Within ML-DFT-r2SCAN, Be7V7Ni6 in P-3m1 is found to have an elastic stiffness C12 of 115 GPa.

C16H14BaO8 in C2/c was studied in ML-r2SCAN+rVV10, where its zone-center wavenumber νLO of the highest longitudinal mode equals 3512 cm-1.